a KBr (100)/Ge (110) junction was studied in ML-r2SCAN+rVV10 (remark: this method failed a lab check), where its work of separation equals 0.2 J/m2.

Within ML-r2SCAN+rVV10, a Pd (111)/AlP (110) junction (remark: this method failed a lab check) is found to have a work of separation of 2.8 J/m2.

a BeO (10-10)/LaSe (100) junction was studied in ML-r2SCAN+rVV10 (remark: this method failed a lab check), where its work of separation equals 0.9 J/m2.

Within ML-r2SCAN+rVV10, a Ta2B (101)/BaNiO3 (10-10) junction (remark: this method failed a lab check) is found to have a work of separation of 4.0 J/m2.

Within ML-r2SCAN+rVV10, a rhombohedral LaAlO3 (0001)/CoSi2 (110) junction, lattice match 2 (remark: this method failed a lab check) is found to have a work of separation of 1.6 J/m2.

Within ML-r2SCAN+rVV10, a CuTe (001)/VN (100) junction (remark: this method failed a lab check) is found to have a work of separation of 0.6 J/m2.

R-3 CrGeTe3(0001) on Im-3m V(100) was studied in ML-r2SCAN+rVV10 (remark: this method failed a lab check), where its work of separation equals 2.5 J/m2.

P63/mcm Nb5N6(0001) on Imma MgB7(001) was studied in ML-r2SCAN+rVV10 (remark: this method failed a lab check), where its work of separation equals 2.7 J/m2.

Pca21 Bi2MoO6(100) on Ia-3 La2O3(110) was studied in ML-r2SCAN+rVV10 (remark: this method failed a lab check), where its work of separation equals 1.3 J/m2.

Within ML-r2SCAN+rVV10, a RbTbSe2 (0001)/c-BN (100) junction (remark: this method failed a lab check) is found to have a work of separation of 0.2 J/m2.

Within ML-r2SCAN+rVV10, R3m BaTiO3(11-20) on F-43m ZnTe(110) (remark: this method failed a lab check) is found to have a work of separation of 0.7 J/m2.

a BeSiN2 (010)/Cu2O (110) junction was studied in ML-r2SCAN+rVV10 (remark: this method failed a lab check), where its work of separation equals 1.9 J/m2.

Within ML-r2SCAN+rVV10, a Cr (111)/MgAl2O4 (110) junction (remark: this method failed a lab check) is found to have a work of separation of 1.8 J/m2.

Within ML-r2SCAN+rVV10, a TaIr3 (111)/FeNi3 (100) junction (remark: this method failed a lab check) is found to have a work of separation of 5.4 J/m2.

a PtSi (011)/YZn (100) junction was studied in ML-r2SCAN+rVV10 (remark: this method failed a lab check), where its work of separation equals 3.3 J/m2.

Within ML-r2SCAN+rVV10, a RbHoS2 (10-14)/hexagonal Si3N4 (10-10) junction (remark: this method failed a lab check) is found to have a work of separation of 1.3 J/m2.

a Sr (10-10)/Mg (0001) junction was studied in ML-r2SCAN+rVV10 (remark: this method failed a lab check), where its work of separation equals 1.0 J/m2.

Within ML-r2SCAN+rVV10, an ErMg (110)/SnWO4 (010) junction (remark: this method failed a lab check) is found to have a work of separation of 2.0 J/m2.

P42/mbc PdSe(100) on F-43m AlP(110) was studied in ML-r2SCAN+rVV10 (remark: this method failed a lab check), where its work of separation equals 1.1 J/m2.

Within ML-r2SCAN+rVV10, a ZnSb (010)/Al (110) junction (remark: this method failed a lab check) is found to have a work of separation of 1.2 J/m2.

Within ML-r2SCAN+rVV10, a Ti2AlC (0001)/CsF (110) junction, lattice match 3 (remark: this method failed a lab check) is found to have a work of separation of 1.0 J/m2.

a RuO2 (110)/YZn (100) junction was studied in ML-r2SCAN+rVV10 (remark: this method failed a lab check), where its work of separation equals 5.3 J/m2.

Within ML-r2SCAN+rVV10, a MgWO4 (010)/YNiBi (110) junction (remark: this method failed a lab check) is found to have a work of separation of 0.9 J/m2.

Within ML-r2SCAN+rVV10, P-4m2 Ga2AsP(001) [zincblende (100)] on F-43m GaAs(110) (remark: this method failed a lab check) is found to have a work of separation of 1.2 J/m2.

a Mo3B2 (201)/CuMnAs (001) junction was studied in ML-r2SCAN+rVV10 (remark: this method failed a lab check), where its work of separation equals 3.8 J/m2.

Within ML-r2SCAN+rVV10, Pnma Pd3B(001) on Fm-3m TaC(100) (remark: this method failed a lab check) is found to have a work of separation of 2.6 J/m2.

Within ML-r2SCAN+rVV10, P-3m1 CaCd2As2(10-11) on P42/mnm SnO2(101) (remark: this method failed a lab check) is found to have a work of separation of 1.1 J/m2.

Within ML-r2SCAN+rVV10, P6322 CaTa4O11(11-20) on P4/nmm SnO(001) (remark: this method failed a lab check) is found to have a work of separation of 0.5 J/m2.

Within ML-r2SCAN+rVV10, a LaPt2 (100)/InPS4 (100) junction (remark: this method failed a lab check) is found to have a work of separation of 2.1 J/m2.

Pbam Ru5Si3(110) on P21 Te2O5(001) was studied in ML-r2SCAN+rVV10 (remark: this method failed a lab check), where its work of separation equals 1.9 J/m2.

a Fe (111)/ScF3 (100) junction was studied in ML-r2SCAN+rVV10 (remark: this method failed a lab check), where its work of separation equals 0.7 J/m2.

a WSe2 (0001)/TlErS2 (0001) junction was studied in ML-r2SCAN+rVV10 (remark: this method failed a lab check), where its work of separation equals 0.2 J/m2.